Estimates from a network trained on simulations for known or invented materials (not calculations).

At the ML-r2SCAN level, Sm₂Zn₂Si₄O₁₃ (space group R3c, rhombohedral) shows a polaronic binding energy of a hole of 423 meV. At the ML-r2SCAN level, NaCaN (sodium calcium nitride) (space group Pnma, orthorhombic) shows a polaronic binding energy of a hole of 197 meV. At the ML-r2SCAN level, NaK₂Sb (sodium potassium antimonide) (space group Fm3̄m, cubic) shows a polaronic binding energy of a hole of 51 meV. At the ML-r2SCAN level, KAlPdO₃ (potassium aluminum palladium oxide) (space group C2/m, monoclinic) shows a polaronic binding energy of a hole of 255 meV. According to ML-r2SCAN, NaGe₂O₃N₂H₃ (space group P2₁/m, monoclinic) has a polaronic binding energy of a hole of 317 meV. At the ML-r²SCAN+rVV10 and r²SCAN level, Mg₄SbPO (space group I4mm, tetragonal) shows a polaronic binding energy of a hole of 45 meV. At the ML-r2SCAN level, CaZn₃O₄ (calcium zinc oxide) (space group Pmn2₁, orthorhombic) shows a polaronic binding energy of a hole of 249 meV. According to ML-r2SCAN, Hg2GeSiP4 (space group I-4) has a polaronic binding energy of a hole of 6.5 meV. At the ML-r²SCAN+rVV10 and r²SCAN level, AlAsS₄ (space group C2/c, monoclinic) shows a polaronic binding energy of a hole of 59 meV. According to ML-r2SCAN, Fe₆GeO₈ (space group R3̄, rhombohedral) has a polaronic binding energy of a hole of 267 meV. At the ML-r2SCAN level, Mg₃AlN₃ (magnesium aluminum nitride) (space group C2/m, monoclinic) shows a polaronic binding energy of a hole of 202 meV. At the ML-r2SCAN level, Ba₅Nd₅V₃Sb₂O₂₅ (space group C2/m, monoclinic) shows a polaronic binding energy of a hole of 343 meV.